# Values estimated by a neural network (not simulated directly)

crystal, symmetry, theory, mean electron effective mass [m_e]
Ra2MgSe3, Pnma, ML-r²SCAN+rVV10, 0.4